Rough figures, taken from calculations and perturbed at random

4H-SiC, chlorine in place of one carbon atom next to a carbon vacancy by approximate HSE06 (remark: Cl_C–v_C(+4) may not be converged) => location of ε(+4/+3) above the valence band edge 0.3 eV
baddeleyite-type HfO2, Sc_Hf-V_O pair by approximate HSE06 (remark: at or just beyond a band edge in HSE06) => -2/-3 level, VBM-referenced 6.01 eV